Machine-learning estimates, not calculations

- diamond cubic elemental silicon, V_Si–Na_Si center: estimated HSE binding energy for Na_Si (q = -1) + V_Si (q = -1) ⇌ (Na_Si-V_Si) (q = -2) (positive = bound) 2.83 eV
- baddeleyite-type hafnium dioxide, O_i–In_Hf center: ML-estimated HSE binding energy for In_Hf (q = -1) + O_i (q = +2) ⇌ (In_Hf-O_i) (q = +1) (positive = bound) 0.93 eV
- monoclinic indium gallium zinc oxide (P2/m, #10), Ca_Ga–Al_Zn center, atomically ordered alloy: ML-predicted HSE binding energy for Al_Zn (q = +1) + Ca_Ga (q = -1) ⇌ (Al_Zn-Ca_Ga) (q = 0) (positive = bound) 0.43 eV
- monoclinic gallia, Ni_i–Fe_Ga center: ML-predicted HSE binding energy for Fe_Ga (q = 0) + Ni_i (q = 0) ⇌ (Fe_Ga-Ni_i) (q = 0) (positive = bound) 0.43 eV